| formula | space group | method | remark | result |
|---|---|---|---|---|
| amorphous 62.1ZnO-29.7In2O3-8.3Ga2O3 (mol%) | - | ML-r2SCAN+rVV10 | a learned potential made the glass | density (d) 6.2 g/cm^3 |
| a-As53Se32S15 | - | an ML model of a learned potential | - | mass per unit volume 4.0 g/cm^3 |
| Sn2MoO5 | C2/m | ML-PBEsol | - | shear modulus of elasticity 14 GPa |
| Zr3Ti3Al4Ni4Rh4 | P1 | ML-r²SCAN | - | shear modulus of elasticity 72 GPa |
| ThNi2P2 | Pnma | ML-r²SCAN | - | ħω_p 2.4 eV |
| BaAgBiTe3 | P21/m | ML-r2SCAN+rVV10 | - | average electron effective mass 0.3 m0 |
| CaPbCdSnAg4 | P4/mmm | ML-r2SCAN+rVV10 | - | E_f -0.1 eV atom⁻¹ |
| NaY2Tl3CuPb2Br18 | C2 | ML-HSE06 | - | estimated VBM–CBM gap 1.2 eV |